LiBe$_3$NOF$_8$ [R3], point defect V$_{F}$ | ML-DD-RSH-CAM (remark: further charges may be stable) | donor level (+/0) above E$_v$ 5.27 eV
SrCa2O3 [P-3m1], N on O's site | ML-HSE06 (remark: further charges may be stable) | donor level (+/0) above E$_v$ 1.11 eV
LiHoW2O8 [P2/c], interstitial Li | ML-HSE06 (remark: further charges may be stable; 4f levels left out) | donor level (+/0) above E$_v$ 4.25 eV
BaZrF$_6$ (barium fluorozirconate) [Cmme], point defect P$_{F}$ | ML-HSE06 (remark: further charges may be stable) | donor level (+/0) above E$_v$ 4.73 eV
HgZn$_2$SeS$_2$ [Cmc2$_1$], point defect In$_{Zn}$ | ML-DD-RSH-CAM (remark: further charges may be stable) | donor level (+/0) above E$_v$ 2.41 eV
Sn(TeO$_3$)$_2$ [Pa$\bar{3}$], point defect Sn$_{Te}$ | ML-HSE06 (remark: further charges may be stable) | donor level (+/0) above E$_v$ 2.08 eV
Ca$_2$CdSb$_2$ (calcium cadmium antimonide) [Pnma], point defect Te$_{Sb}$ | ML-r²SCAN+rVV10 with HSE06 band edges (remark: further charges may be stable) | donor level (+/0) above E$_v$ 0.69 eV
BeGe$_2$P$_2$ [P$\bar{4}$], point defect P$_{i}$ | ML-r²SCAN with HSE06 band edges (remark: further charges may be stable) | donor level (+/0) above E$_v$ 0.49 eV